Machine-learning estimates, not calculations

## monoclinic Y₂Si₂O₇ (110) on a tetragonal LaOF (100) substrate
estimated r²SCAN+rVV10 results
work of separation: 1.5 J/m²

## F-43m CdSe(100) on Pm-3m Na3OCl(100)
estimated r²SCAN+rVV10 results
work of separation: 1.1 J/m²